Approximate values from a learned model for possibly hypothetical materials (not simulated directly):

With ML-r²SCAN, we obtain for HfCu4TiAl2 [R-3m] a Drude plasma frequency of 3.82 eV.
Calculations on orthorhombic copper monotelluride (001) on tetragonal lead tetrafluoride (001) with ML-r²SCAN+rVV10 (remark: this method failed a lab check) yield a work of separation of 0.54 J/m^2.
Calculations on amorphous As69Al31 oxynitride with 12% N with ML-r²SCAN (remark: a learned potential made the glass) yield a predicted band gap (tail states included) of 2.99 eV.
With ML-r²SCAN, quasi-harmonic to first order, we obtain for Fe2Ti2O7 [C2/m] a direction-averaged linear expansion coefficient αL(300 K) computed with the r2SCAN functional of 3.1 10⁻⁶/K.
With ML-r²SCAN+rVV10 with HSE06 band edges, we obtain for O on S's site in AlGeS [Cmcm] (remark: further charges may be stable) an acceptor level (1−/0) above Ev of 0.90 eV.
With an ML model of a dielectric-dependent hybrid + spin-orbit coupling, we obtain for SrTiO3/SrSnO3 on Ba0.5Sr0.5ZrO3(001) (remark: this method failed a lab check) a conduction band offset ΔEc (positive if lower in SrTiO₃) of -0.15 eV.
Calculations on interstitial Ni (Niᵢ) diffusion in Ni-Cu-Zn compound Ni₃Cu₃Zn [No. 176] (path: the easiest) with ML-r²SCAN on a learned potential's paths yield a migration energy of 0.40 eV.
With ML-r²SCAN+U and HSE06, we obtain for Mn7PtO16 [P1] a static dielectric constant κ of 14.0.
Calculations on a Mgᵢ center in magnesium gallium nitride Mg₃GaN₃ [No. 9] with ML-HSE (remark: further charges may be stable) yield a donor level (0/1+) above Ev of 2.65 eV.
Calculations on the yttrium mercury telluride Y₂HgTe₄ [No. 62] with ML-r²SCAN+rVV10 yield a CBM effective mass of 0.48 mₑ.
With ML-GGA-PBEsol, we obtain for the (112̄1) surface of zirconium aluminum telluride Zr₆AlTe₂ [No. 189] a surface formation energy of 1.48 J/m^2.
Calculations on the calcium magnesium cadmium bromide Ca₉MgCd₂Br₂₄ [No. 44] with ML-r²SCAN+rVV10 yield a formation enthalpy of -2.04 eV/atom.
Calculations on a-Ga₁₆Sb₇Co₇₇ with ML-r²SCAN+rVV10 (remark: a learned potential made the glass) yield a dens. of 8.68 g/cc.
With ML-r²SCAN, we obtain for the (0001) surface of indium telluride In₃Te₄ [No. 166] a meta-GGA (r2SCAN) adsorption energy for *N of 1.97 eV.
With ML-HSE, we obtain for a V_Ag center in AgMg₂BTe₄ [No. 121] (remark: further charges may be stable) an acceptor level (1−/0) above Ev of 0.16 eV.
Calculations on the (110) surface of scandium molybdenum oxide Sc₂MoO₆ [No. 136] with ML-r²SCAN yield an ionization energy of 7.25 eV.
Calculations on the (201) surface of Co-Al compound Co₅Al [No. 65] with ML-r²SCAN yield a workfunction of 4.78 eV.
Calculations on ZnMgS (25% Zn)/ZnSSe (56.25% Se), pseudomorphic on Si₀.₀₉₃₇₅Ge₀.₉₀₆₂₅(110) with ML-HSE06 + spin-orbit coupling (remark: this method failed a lab check) yield a valence band offset ΔEv (positive if lower in ZnS₀.₄₃₇₅Se₀.₅₆₂₅) of -1.16 eV.
Calculations on InGaAs (81.25% In)/InAlP (75% In), pseudomorphic on GaAs(001) with ML-HSE06 + spin-orbit coupling (remark: this method failed a lab check) yield a conduction band offset ΔEc (positive if lower in In₀.₈₁₂₅Ga₀.₁₈₇₅As) of 0.78 eV.
With ML-r²SCAN, we obtain for the lanthanum nickel boride LaNiB [No. 12] a ρ(300 K) of 63 micro-ohm cm.
With ML-r²SCAN, we obtain for the (112̄0) surface of Nb₄InC₂P [No. 187] a surface formation energy of 2.14 J/m^2.
With ML-r²SCAN, averaged at 300 K, over all directions, we obtain for the calcium zinc oxide CaZn₇O₈ [No. 107] an average effective mass of holes of 2.01 mₑ.
Calculations on the (103) surface of Y₁₀C₃Sb₄ [No. 139] with ML-r²SCAN yield a meta-GGA (r2SCAN) adsorption energy for *H of -1.21 eV.
Calculations on Ba₈SiGe₇N₁₆ [No. 31] with ML-HSE yield a predicted band-gap energy of 3.20 eV.